Machine-learning estimates for materials that may not exist.

[ML-r2SCAN with HSE06 band edges] RaSc2O4 (radium scandium oxide) in #62, interstitial O, growth conditions giving the lowest defect formation energy (remark: further charges may be stable): formation energy with Fermi level at valence band top (charge 0) = 2.24 eV